{"formula": "TiN(001) in contact with sinoite-structured Si2N2O(010)", "xc": "ML-r²SCAN+rVV10 with HSE06 band edges", "electron barrier [eV]": 3.7}
{"formula": "Tl(0001) in contact with rock salt-structured LiF(001)", "xc": "ML-r²SCAN+rVV10 with HSE06 band edges", "electron barrier [eV]": 5.7}
{"formula": "Ni(001) in contact with molybdite-structured MoO3(100)", "xc": "ML-r²SCAN+rVV10 with HSE06 band edges", "electron barrier [eV]": 0.4}
{"formula": "Mo(110) in contact with Ti-ended tetragonal perovskite-structured PbTiO3(100)", "xc": "ML-r²SCAN+rVV10 with HSE06 band edges", "electron barrier [eV]": 0.4}
{"formula": "Sb(0001) on Ti-ended CaTiO3(010) (orthorhombic perovskite structure)", "xc": "ML-r²SCAN+rVV10 with HSE06 band edges", "electron barrier [eV]": 1.0}
{"formula": "TiAl(101) in contact with orthorhombic perovskite-structured LaInO3(100)", "xc": "ML-r²SCAN+rVV10 with HSE06 band edges", "electron barrier [eV]": 0.7}
{"formula": "K(110) in contact with C(110) (diamond type)", "xc": "ML-r²SCAN+rVV10 with HSE06 band edges", "electron barrier [eV]": 3.6}
{"formula": "Sn(100) in contact with M′-fergusonite-structured YTaO4(−111)", "xc": "ML-r²SCAN+rVV10 with HSE06 band edges", "electron barrier [eV]": 1.6}
{"formula": "Nb(110) in contact with sinoite-structured Si2N2O(010)", "xc": "ML-r²SCAN+rVV10 with HSE06 band edges", "electron barrier [eV]": 3.7}
{"formula": "Sb(0001) in contact with Al2O3(11−20) (corundum type)", "xc": "ML-r²SCAN+rVV10 with HSE06 band edges", "electron barrier [eV]": 3.3}
{"formula": "Pb(111) in contact with baryte-structured BaSO4(001)", "xc": "ML-r²SCAN+rVV10 with HSE06 band edges", "electron barrier [eV]": 3.9}
{"formula": "Cu(001) in contact with β-NaFeO2-structured MgSiN2(010)", "xc": "ML-r²SCAN+rVV10 with HSE06 band edges", "electron barrier [eV]": 3.0}
{"formula": "CuZn(110) in contact with SiC(10−10) (4H type)", "xc": "ML-r²SCAN+rVV10 with HSE06 band edges", "electron barrier [eV]": 1.8}
{"formula": "RuAl(110) in contact with rutile-structured ZnF2(110)", "xc": "ML-r²SCAN+rVV10 with HSE06 band edges", "electron barrier [eV]": 1.5}
{"formula": "Zn(0001) in contact with rock salt-structured KCl(001)", "xc": "ML-r²SCAN+rVV10 with HSE06 band edges", "electron barrier [eV]": 3.0}
{"formula": "Sn(100) in contact with rutile-structured SnO2(101)", "xc": "ML-r²SCAN+rVV10 with HSE06 band edges", "electron barrier [eV]": -0.2}
{"formula": "Ag(001) on CaWO4(112) (scheelite structure)", "xc": "ML-r²SCAN+rVV10 with HSE06 band edges", "electron barrier [eV]": 1.2}
{"formula": "Os(0001) on CaZrO3(001) (orthorhombic perovskite structure)", "xc": "ML-r²SCAN+rVV10 with HSE06 band edges", "electron barrier [eV]": 2.1}
{"formula": "Pd(111) on BeO(11−20) (wurtzite structure)", "xc": "ML-r²SCAN+rVV10 with HSE06 band edges", "electron barrier [eV]": 5.7}
{"formula": "Cu3Au(111) in contact with rock salt-structured BaO(001)", "xc": "ML-r²SCAN+rVV10 with HSE06 band edges", "electron barrier [eV]": 1.8}
{"formula": "Pd(001) in contact with wurtzite-structured ZnO(10−10)", "xc": "ML-r²SCAN+rVV10 with HSE06 band edges", "electron barrier [eV]": 0.6}
{"formula": "Cu3Au(111) on CaMoO4(112) (scheelite structure)", "xc": "ML-r²SCAN+rVV10 with HSE06 band edges", "electron barrier [eV]": 0.8}
{"formula": "Zr(0001) in contact with cuprite-structured Cu2O(111)", "xc": "ML-r²SCAN+rVV10 with HSE06 band edges", "electron barrier [eV]": 0.8}
{"formula": "Au(111) on KBr(001) (rock salt structure)", "xc": "ML-r²SCAN+rVV10 with HSE06 band edges", "electron barrier [eV]": 3.2}